Predictions of a model fitted to DFT

| Crystal | Space group | Case | Theory | Remark | Result |
|---|---|---|---|---|---|
| ZnSi4O9 | P321 | (20-21) surface | ML-r²SCAN | - | surface energy γ 1.41 J/m2 |
| interface between Si₀.₈Ca₀.₂O₁.₈ and Ga₂AsSb | - | - | ML-r2SCAN with hybrid band edges | a learned potential made the glass; this method failed a lab check | conduction band offset (insulator relative to the semiconductor) 3.66 eV |